Approximate values from a learned model for possibly hypothetical materials.

[ML-r²SCAN] B₄Cu₂Lu₁₀Os₆P [Pm3̄, cubic]: ρ_0 × λ = 35 ×10⁻¹⁶ Ω m²
[ML-r²SCAN] HfTi₃ [Pmmn, orthorhombic]: ρ_0 × λ = 14 ×10⁻¹⁶ Ω m²
[ML-r²SCAN] Al₄Co₄In₂Ni₁₈Si [Cmc2₁, orthorhombic]: ρ_0 × λ = 17 ×10⁻¹⁶ Ω m²
[ML-r²SCAN] AlC₂Cr₄Se [P6̄m2, hexagonal]: ρ_0 × λ = 36 ×10⁻¹⁶ Ω m²
[ML-r²SCAN] V5MoBi2 [I4/mmm]: ρ_0 × λ = 17 ×10⁻¹⁶ Ω m²
[ML-r²SCAN] IrPt₆Se₂ [C2/m, monoclinic]: ρ_0 × λ = 15 ×10⁻¹⁶ Ω m²
[ML-r²SCAN] ZnGa6Ir [P4/mmm]: ρ_0 × λ = 13 ×10⁻¹⁶ Ω m²
[ML-r²SCAN] SnO3Zn4 [P4/mmm]: ρ_0 × λ = 32 ×10⁻¹⁶ Ω m²
[ML-r²SCAN] Ni₂TaZn₂ [Pmmn, orthorhombic]: ρ_0 × λ = 14 ×10⁻¹⁶ Ω m²
[ML-r²SCAN] Ag₈Ge₄HfSc₃ [Aea2, orthorhombic]: ρ_0 × λ = 28 ×10⁻¹⁶ Ω m²
[ML-r²SCAN] P₂V₂Y₃Zr [Ama2, orthorhombic]: ρ_0 × λ = 40 ×10⁻¹⁶ Ω m²
[ML-r²SCAN] Au₅GeSb₂ [Cmmm, orthorhombic]: ρ_0 × λ = 12 ×10⁻¹⁶ Ω m²
[ML-r²SCAN] RhSbZr [Pnma, orthorhombic]: ρ_0 × λ = 128 ×10⁻¹⁶ Ω m²
[ML-r²SCAN] Sr2RhAu4Al3 [P-4m2]: ρ_0 × λ = 15 ×10⁻¹⁶ Ω m²
[ML-r²SCAN] LaMgZn [Pmma]: ρ_0 × λ = 16 ×10⁻¹⁶ Ω m²
[ML-r²SCAN] AgLaMo₂O₆ [Cmmm, orthorhombic]: ρ_0 × λ = 38 ×10⁻¹⁶ Ω m²
[ML-r²SCAN] BiCLa₃ [Cmmm, orthorhombic]: ρ_0 × λ = 26 ×10⁻¹⁶ Ω m²
[ML-r²SCAN] ZrCrNiSb3 [R-3]: ρ_0 × λ = 26 ×10⁻¹⁶ Ω m²
[ML-r²SCAN] Al₂Na₂Pt [R3̄m, rhombohedral]: ρ_0 × λ = 17 ×10⁻¹⁶ Ω m²
[ML-r²SCAN] YPdZn2 [Cmcm]: ρ_0 × λ = 14 ×10⁻¹⁶ Ω m²
[ML-r²SCAN] W2Co [I4/mmm]: ρ_0 × λ = 11 ×10⁻¹⁶ Ω m²
[ML-r²SCAN+rVV10] Ga₃In₆S₄SbSe₃ [C2/m, monoclinic]: ρ_0 × λ = 67 ×10⁻¹⁶ Ω m²
[ML-r²SCAN] Nb₂Ni₂Sb [P4/mbm, tetragonal]: ρ_0 × λ = 19 ×10⁻¹⁶ Ω m²
[ML-r²SCAN] Bi₂LaW₂ [P4/mbm, tetragonal]: ρ_0 × λ = 24 ×10⁻¹⁶ Ω m²
[ML-r²SCAN+rVV10] BaBiCaTe₃ [Cmcm, orthorhombic]: ρ_0 × λ = 53 ×10⁻¹⁶ Ω m²
[ML-r²SCAN] Ba₂BiO₆Zn [Fm3̄m, cubic]: ρ_0 × λ = 24 ×10⁻¹⁶ Ω m²
[ML-r²SCAN] AsBi₃Y₆Zr₅ [P4mm, tetragonal]: ρ_0 × λ = 26 ×10⁻¹⁶ Ω m²
[ML-r²SCAN] Co₅GaHf₂₁Ir₃ [Pm3̄m, cubic]: ρ_0 × λ = 24 ×10⁻¹⁶ Ω m²
[ML-r²SCAN] Al₁₂GeSc₄ [Im3̄m, cubic]: ρ_0 × λ = 17 ×10⁻¹⁶ Ω m²
[ML-r²SCAN] AlBaMg₁₀ [Pmmm, orthorhombic]: ρ_0 × λ = 20 ×10⁻¹⁶ Ω m²
[ML-r²SCAN] Al₃Lu [Pm3̄m, cubic]: ρ_0 × λ = 13 ×10⁻¹⁶ Ω m²
[ML-r²SCAN] Li3CrTi2S6 [C2/m]: ρ_0 × λ = 48 ×10⁻¹⁶ Ω m²